| Compound | Space group | Case | Method | Remark | Result |
|---|---|---|---|---|---|
| TiZrO₄ | P1 | v_O⁰ defect, O-rich limit | ML-r²SCAN | - | formation energy 5.64 eV |
| FeVCe | Imma | - | ML-r2SCAN+rVV10 | - | shear modulus 30.8 GPa |
| Ga₃Cu₂Th₃(001) | Cmcm | - | ML-RPBE | - | adsorption energy of H by RPBE -0.66 eV |
| SnY₂Pb₄Te₉(021) | C2/m | - | ML-r2SCAN+rVV10 | - | surface energy 0.36 J/m2 |
| BeHg₄Se₅ | I-4 | Se_Hg defect | ML-r2SCAN+rVV10 with HSE06 band edges | further charges may be stable | transition level above valence band (+1/0) 0.23 eV |
| FeNi₃Y₄ | Pm | - | ML-r²SCAN | - | shear modulus 23.9 GPa |
| GeS₂O₆ | P-3m1 | - | ML-r²SCAN | - | mean electron effective mass 0.67 m_e |
| Hf₃NaN₄(100) | Cmmm | - | ML-r²SCAN | - | work function 1.89 eV |